Compound	Symmetry	Case	Method	Remark	E$_{vac}$ − E$_{VBM}$ [eV]
potassium dimolybdate(010)	P$\bar{1}$	from the bulk band edges	ML-r2SCAN meta-GGA	-	6.69
Na$_2$Sb$_2$Al$_2$S$_3$Cl$_8$(0001)	P$\bar{6}$2c	from the bulk band edges	ML-r2SCAN+rVV10	-	6.88
B$_2$AsN(110)	I$\bar{4}$2d	from the bulk band edges	ML-r2SCAN meta-GGA	-	5.22
Mo$_3$LiRbO$_{10}$(011)	Pnma	from the bulk band edges	ML-r2SCAN meta-GGA	-	7.67
zinc tin phosphide(101)	I$\bar{4}$2d	from the bulk band edges	ML-HSE06 hybrid DFT	-	5.10
OsSi$_4$(111)	P$\bar{1}$	from the bulk band edges	ML-HSE06 hybrid DFT	-	5.03
MoMnTeO$_6$(001)	P2$_1$2$_1$2	from the bulk band edges	ML-r2SCAN+U+rVV10	-	7.43
MgErGdBaO$_5$(11$\bar{2}$1)	P$\bar{3}$m1	from the bulk band edges	ML-r2SCAN meta-GGA	4f levels left out	5.02
SnSrRaSe$_4$(010)	Pc	from the bulk band edges	ML-HSE06 hybrid DFT	-	6.00
ZnMg$_2$Te$_3$(101)	Pnnm	from the bulk band edges	ML-r2SCAN+rVV10	-	5.84
Ag$_2$K$_3$RbAs$_2$(001)	Pm	from the bulk band edges	ML-HSE06 hybrid DFT	-	2.32
RaLa2S4	Pnma	(001) surface, from the bulk band edges	ML-r2SCAN meta-GGA	-	5.61
VMg$_3$O$_4$(001)	I4/mmm	from the bulk band edges	ML-HSE06 hybrid DFT	-	2.70
CsCrV2O7	P2/c	(11-2) surface, from the bulk band edges	ML-r2SCAN+U	-	6.52
germanium dioxide(100)	P4$_1$2$_1$2	from the bulk band edges	ML-HSE06 hybrid DFT	-	9.92
BaAu2SnTe4	C2221	(011) surface, from the bulk band edges	ML-HSE06 hybrid DFT	-	5.28
ZrBa$_2$O$_4$(110)	I4/mmm	from the bulk band edges	ML-r2SCAN meta-GGA	-	5.49
cesium tin fluoride(011)	P2$_1$/c	from the bulk band edges	ML-HSE06 hybrid DFT	-	5.74
AlScCO(01$\bar{1}$2)	R$\bar{3}$m	from the bulk band edges	ML-r2SCAN meta-GGA	-	3.32
La$_2$Ba$_3$O$_6$(0001)	P$\bar{3}$m1	from the bulk band edges	ML-HSE06 hybrid DFT	-	4.77
Al$_{24}$Sc$_7$LaN$_{32}$(10$\bar{1}$2)	P6$_3$/mmc	from the bulk band edges	ML-r2SCAN meta-GGA	-	4.88
SnSc$_2$S$_4$(10$\bar{1}$10)	R$\bar{3}$m	from the bulk band edges	ML-HSE06 hybrid DFT	-	5.42
calcium metasilicate(010)	Pbca	from the bulk band edges	ML-HSE06 hybrid DFT	-	7.16
C$_2$MnB$_6$O$_{12}$(11$\bar{2}$3)	R$\bar{3}$	from the bulk band edges	ML-HSE06 hybrid DFT	-	7.66